# Output of a DFT surrogate for possibly hypothetical materials (not simulated directly)

a-In–Zn–Zr–Sn–O (15.5 at.% In, 11.5 at.% Zn, 9.1 at.% Zr, 3.6 at.% Sn and 60.2 at.% O) was studied in ML-DFT (r2SCAN) (remark: a learned potential made the glass), where its static dielectric constant equals 17.

Within ML-DFT (r2SCAN), amorphous Ta57Al24Si19 oxide (remark: a learned potential made the glass) is found to have a static dielectric constant of 11.

Within ML-DFT (r2SCAN), a-Si–Y–Al–O (21.4 at.% Si, 8.2 at.% Y, 6.1 at.% Al and 64.3 at.% O) (remark: a learned potential made the glass) is found to have a static dielectric constant of 7.3.

Within ML-DFT (r2SCAN), a-Hf–B–La–O (26.1 at.% Hf, 6.3 at.% B, 2.4 at.% La and 65.2 at.% O) (remark: a learned potential made the glass) is found to have a static dielectric constant of 17.